Estimates from a network trained on simulations for real and hypothetical materials (not first-principles results)

When Se-doped Ru at 700 K is calculated with ML-r2SCAN meta-GGA, the grain-boundary segregation free energy ΔG<sub>seg</sub> is -1.21 eV.
When Co-doped Pt at 800 K is calculated with ML-r2SCAN meta-GGA, the grain-boundary segregation free energy ΔG<sub>seg</sub> is 0.05 eV.
When As-doped Mo at 750 K is calculated with ML-r2SCAN meta-GGA, the grain-boundary segregation free energy ΔG<sub>seg</sub> is -1.20 eV.
We ran ML-r2SCAN meta-GGA on Zn in Ru at 900 K and found that its grain-boundary segregation free energy ΔG<sub>seg</sub> is -0.46 eV.
When As-doped Cu at 500 K is calculated with ML-r2SCAN meta-GGA, the grain-boundary segregation free energy ΔG<sub>seg</sub> is -0.62 eV.
We ran ML-r2SCAN meta-GGA on Te-doped Al at 550 K and found that its grain-boundary segregation free energy ΔG<sub>seg</sub> is -1.09 eV.
When Tc-doped Cu at 400 K is calculated with ML-r2SCAN meta-GGA, the grain-boundary segregation free energy ΔG<sub>seg</sub> is -0.31 eV.
When Mo-doped Al at 400 K is calculated with ML-r2SCAN meta-GGA, the grain-boundary segregation free energy ΔG<sub>seg</sub> is -0.36 eV.
When Zr in Ir at 800 K is calculated with ML-r2SCAN meta-GGA, the grain-boundary segregation free energy ΔG<sub>seg</sub> is -0.74 eV.
We ran ML-r2SCAN meta-GGA on S in Cu at 500 K and found that its grain-boundary segregation free energy ΔG<sub>seg</sub> is -1.00 eV.
When Sc-doped Al at 550 K is calculated with ML-r2SCAN meta-GGA, the grain-boundary segregation free energy ΔG<sub>seg</sub> is -0.38 eV.
We ran ML-r2SCAN meta-GGA on O-doped Ag at 550 K and found that its grain-boundary segregation free energy ΔG<sub>seg</sub> is -0.37 eV.
When Au-doped Cu at 800 K is calculated with ML-r2SCAN meta-GGA, the grain-boundary segregation free energy ΔG<sub>seg</sub> is -0.32 eV.
When As-doped Ni at 600 K is calculated with ML-r2SCAN meta-GGA, the grain-boundary segregation free energy ΔG<sub>seg</sub> is -0.63 eV.
We ran ML-r2SCAN meta-GGA on Pt-doped Ti at 650 K and found that its grain-boundary segregation free energy ΔG<sub>seg</sub> is -0.42 eV.
When Be in hcp Co at 550 K is calculated with ML-r2SCAN meta-GGA, the grain-boundary segregation free energy ΔG<sub>seg</sub> is -0.28 eV.